Neural-network predictions (not calculations)

When Li₅Nb₅O₂₅SiTi₄ (P1, no. 1) is calculated with ML-r2SCAN, the electron effective mass is 1.93 electron masses.
When Si₀.₈₃Ta₀.₁₂La₀.₀₅O₂.₀₃₅ glass is calculated with ML-r2SCAN (remark: a learned potential made the glass), the predicted gap with tail states is 4.32 eV.
We ran ML-r2SCAN on Ni₃O₁₁Tc₂Te (C2/m, no. 12) (remark: without LO-TO splitting) and found that its highest zone-center phonon is 933 cm⁻¹.
When R-3m GeSb2Te4(0001) on I4/mmm Pa(110) is calculated with ML-r²SCAN+rVV10 (remark: this method failed a lab check), the work of separation is 1.69 J/m².
When the (P_Zn + Zn_P) defect complex in GaGe₃Ir₄PZn (C2/m, no. 12) (charge: 0) is calculated with ML-r2SCAN, the energy to exchange two nearby atoms is 1.31 eV.
When Au₂Se₃Si (Cc, no. 9) is calculated with ML-HSE06, the predicted band gap is 1.93 eV.
We ran ML-r²SCAN+rVV10 on Ti₅Se₄(110) (I4/m) on top of TeO₃(101̄1) (R3̄c) (remark: this method failed a lab check) and found that its work of separation is 3.72 J/m².
We ran ML-HSE06 + spin-orbit coupling on an In₀.₃₇₅Al₀.₄₃₇₅Ga₀.₁₈₇₅As₀.₄₃₇₅Sb₀.₅₆₂₅/Al₀.₈₁₂₅Ga₀.₁₈₇₅As₀.₄₃₇₅Sb₀.₅₆₂₅ heterostructure on a (001) In₀.₂₅Al₀.₇₅Sb substrate (remark: this method failed a lab check) and found that its hole barrier from the first layer into the second is 0.05 eV.
We ran ML-r2SCAN on YHfCo3B5 (F222) and found that its plasma frequency is 2.15 eV.
When the (101) surface plane of Cu₂GaGePS₃ (Cm, no. 8) (from the bulk band edges) is calculated with ML-r2SCAN, the ionization energy is 5.24 eV.
We ran ML-HSE06 on PaRbSb₂ (P3̄m1, no. 164) and found that its predicted band gap is 1.27 eV.
We ran ML-r2SCAN on As₂InMg₃O₉ (P3̄, no. 147) and found that its static dielectric constant is 9.8.